# A fitted model's guesses for possibly hypothetical materials

With an ML model of a dielectric-dependent hybrid + spin-orbit coupling, we obtain for the BaSn₀.₂₅Ti₀.₇₅O₃/LaAl₀.₂₅Sc₀.₇₅O₃ interface grown on PbTiO₃(001) (remark: this method failed a lab check) a conduction band offset (LaAl₀.₂₅Sc₀.₇₅O₃ relative to BaSn₀.₂₅Ti₀.₇₅O₃) of 2.88 eV.
With an ML model of a dielectric-dependent hybrid + spin-orbit coupling, we obtain for the KTaO₃/SrZr₀.₅Sn₀.₅O₃ interface grown on BaTiO₃(001) (remark: this method failed a lab check) a conduction band offset (SrZr₀.₅Sn₀.₅O₃ relative to KTaO₃) of 2.65 eV.
With an ML model of a dielectric-dependent hybrid + spin-orbit coupling, we obtain for the BiAl₀.₅Sc₀.₅O₃/Ba₀.₅Ca₀.₅Hf₀.₂₅Ti₀.₇₅O₃ interface grown on K₀.₅Ag₀.₅NbO₃(001) (remark: this method failed a lab check) a conduction band offset (Ba₀.₅Ca₀.₅Hf₀.₂₅Ti₀.₇₅O₃ relative to BiAl₀.₅Sc₀.₅O₃) of -0.52 eV.
Calculations on the SrSnO₃/Ca₀.₅Pb₀.₅SnO₃ interface grown on NaTaO₃(001) with an ML model of a dielectric-dependent hybrid + spin-orbit coupling (remark: this method failed a lab check) yield a conduction band offset (Ca₀.₅Pb₀.₅SnO₃ relative to SrSnO₃) of 0.35 eV.
Calculations on the β-Al₀.₇₅In₀.₂₅GaO₃/β-Al₁.₂₅Ga₀.₇₅O₃ interface grown on β-Al₀.₂₅In₀.₂₅Ga₁.₅O₃(010) with an ML model of a dielectric-dependent hybrid + spin-orbit coupling (remark: this method failed a lab check) yield a conduction band offset (β-Al₁.₂₅Ga₀.₇₅O₃ relative to β-Al₀.₇₅In₀.₂₅GaO₃) of 0.73 eV.
Calculations on the La₀.₅Bi₀.₅Al₀.₅Sc₀.₅O₃/NaSbO₃ interface grown on SrTiO₃(001) with an ML model of a dielectric-dependent hybrid + spin-orbit coupling (remark: this method failed a lab check) yield a conduction band offset (NaSbO₃ relative to La₀.₅Bi₀.₅Al₀.₅Sc₀.₅O₃) of -1.95 eV.
With an ML model of a dielectric-dependent hybrid + spin-orbit coupling, we obtain for the KNbO₃/Ba₀.₅Pb₀.₅Zr₀.₅Ge₀.₅O₃ interface grown on K₀.₅Ag₀.₅NbO₃(001) (remark: this method failed a lab check) a conduction band offset (Ba₀.₅Pb₀.₅Zr₀.₅Ge₀.₅O₃ relative to KNbO₃) of 2.04 eV.
Calculations on the PbHf₀.₂₅Ti₀.₇₅O₃/SrZrO₃ interface grown on PbSnO₃(001) with an ML model of a dielectric-dependent hybrid + spin-orbit coupling (remark: this method failed a lab check) yield a conduction band offset (SrZrO₃ relative to PbHf₀.₂₅Ti₀.₇₅O₃) of 2.01 eV.
Calculations on the PbTiO₃/PbSnO₃ interface grown on Ba₀.₅Ca₀.₅Hf₀.₇₅Ge₀.₂₅O₃(001) with an ML model of a dielectric-dependent hybrid + spin-orbit coupling (remark: this method failed a lab check) yield a conduction band offset (PbSnO₃ relative to PbTiO₃) of 0.24 eV.
Calculations on the Na₀.₅Ag₀.₅SbO₃/AgNbO₃ interface grown on SrTiO₃(001) with an ML model of a dielectric-dependent hybrid + spin-orbit coupling (remark: this method failed a lab check) yield a conduction band offset (AgNbO₃ relative to Na₀.₅Ag₀.₅SbO₃) of 0.94 eV.
With an ML model of a dielectric-dependent hybrid + spin-orbit coupling, we obtain for the BiAl₀.₇₅Sc₀.₂₅O₃/LaAlO₃ interface grown on LaAl₀.₇₅Sc₀.₂₅O₃(001) (remark: this method failed a lab check) a conduction band offset (LaAlO₃ relative to BiAl₀.₇₅Sc₀.₂₅O₃) of 1.44 eV.
Calculations on PbZr0.25Ti0.75O3/KTa0.5Nb0.5O3 on SrSnO3(001) with an ML model of a dielectric-dependent hybrid + spin-orbit coupling (remark: this method failed a lab check) yield a conduction band offset (KTa₀.₅Nb₀.₅O₃ relative to PbZr₀.₂₅Ti₀.₇₅O₃) of -0.11 eV.
Calculations on the β-Al₀.₅In₀.₂₅Ga₁.₂₅O₃/β-AlGaO₃ interface grown on β-Al₁.₂₅Ga₀.₇₅O₃(001) with an ML model of a dielectric-dependent hybrid + spin-orbit coupling (remark: this method failed a lab check) yield a conduction band offset (β-AlGaO₃ relative to β-Al₀.₅In₀.₂₅Ga₁.₂₅O₃) of 0.87 eV.
With an ML model of a dielectric-dependent hybrid + spin-orbit coupling, we obtain for Ba0.5Sr0.5TiO3/PbSnO3 on BaGeO3(001) (remark: this method failed a lab check) a conduction band offset (PbSnO₃ relative to Ba₀.₅Sr₀.₅TiO₃) of 0.16 eV.
Calculations on the K₀.₅Ag₀.₅NbO₃/LaSc₀.₇₅Y₀.₂₅O₃ interface grown on Ca₀.₅Pb₀.₅HfO₃(001) with an ML model of a dielectric-dependent hybrid + spin-orbit coupling (remark: this method failed a lab check) yield a conduction band offset (LaSc₀.₇₅Y₀.₂₅O₃ relative to K₀.₅Ag₀.₅NbO₃) of 3.28 eV.
With an ML model of a dielectric-dependent hybrid + spin-orbit coupling, we obtain for NaTa0.5Nb0.5O3/LaAl0.5Y0.5O3 on BaSnO3(001) (remark: this method failed a lab check) a conduction band offset (LaAl₀.₅Y₀.₅O₃ relative to NaTa₀.₅Nb₀.₅O₃) of 2.98 eV.
With an ML model of a dielectric-dependent hybrid + spin-orbit coupling, we obtain for β-Al0.25In0.5Ga1.25O3/β-Al0.5In1.5O3 on β-Al0.5Ga1.5O3(010) (remark: this method failed a lab check) a conduction band offset (β-Al₀.₅In₁.₅O₃ relative to β-Al₀.₂₅In₀.₅Ga₁.₂₅O₃) of -0.48 eV.
Calculations on the β-Al₀.₇₅Ga₁.₂₅O₃/β-Al₁.₅Ga₀.₅O₃ interface grown on β-AlIn₀.₅Ga₀.₅O₃(010) with an ML model of a dielectric-dependent hybrid + spin-orbit coupling (remark: this method failed a lab check) yield a conduction band offset (β-Al₁.₅Ga₀.₅O₃ relative to β-Al₀.₇₅Ga₁.₂₅O₃) of 0.67 eV.
Calculations on the β-In₀.₅Ga₁.₅O₃/β-Al₀.₇₅Ga₁.₂₅O₃ interface grown on β-Al₀.₂₅Ga₁.₇₅O₃(2̄01) with an ML model of a dielectric-dependent hybrid + spin-orbit coupling (remark: this method failed a lab check) yield a conduction band offset (β-Al₀.₇₅Ga₁.₂₅O₃ relative to β-In₀.₅Ga₁.₅O₃) of 0.81 eV.
With an ML model of a dielectric-dependent hybrid + spin-orbit coupling, we obtain for the β-Al₀.₇₅In₀.₂₅GaO₃/β-Al₀.₅Ga₁.₅O₃ interface grown on β-Al₀.₇₅Ga₁.₂₅O₃(010) (remark: this method failed a lab check) a conduction band offset (β-Al₀.₅Ga₁.₅O₃ relative to β-Al₀.₇₅In₀.₂₅GaO₃) of 0.01 eV.
With an ML model of a dielectric-dependent hybrid + spin-orbit coupling, we obtain for the BaSn₀.₂₅Ti₀.₇₅O₃/BaTiO₃ interface grown on La₀.₅Bi₀.₅ScO₃(001) (remark: this method failed a lab check) a conduction band offset (BaTiO₃ relative to BaSn₀.₂₅Ti₀.₇₅O₃) of -0.03 eV.
With an ML model of a dielectric-dependent hybrid + spin-orbit coupling, we obtain for the La₀.₅Bi₀.₅GaO₃/CaHfO₃ interface grown on SrTiO₃(001) (remark: this method failed a lab check) a conduction band offset (CaHfO₃ relative to La₀.₅Bi₀.₅GaO₃) of 1.67 eV.
Calculations on β-In0.5Ga1.5O3/β-Al1.25In0.25Ga0.5O3 on β-Ga2O3(001) with an ML model of a dielectric-dependent hybrid + spin-orbit coupling (remark: this method failed a lab check) yield a conduction band offset (β-Al₁.₂₅In₀.₂₅Ga₀.₅O₃ relative to β-In₀.₅Ga₁.₅O₃) of 0.99 eV.
With an ML model of a dielectric-dependent hybrid + spin-orbit coupling, we obtain for the CaHf₀.₅Ti₀.₅O₃/KNbO₃ interface grown on SrTiO₃(001) (remark: this method failed a lab check) a conduction band offset (KNbO₃ relative to CaHf₀.₅Ti₀.₅O₃) of -1.84 eV.